crystal & space group & functional & imaginary part of the dielectric function at 633 nm \\
\hline
Pt2Ni15U & P6/mmm & ML-r2SCAN & 25.1 \\
SnAuAgCa & F-43m & ML-r2SCAN & 19.4 \\
TaMo3Si4 & Amm2 & ML-r2SCAN & 19.9 \\
In3CoSc & Cmmm & ML-r2SCAN & 21.8 \\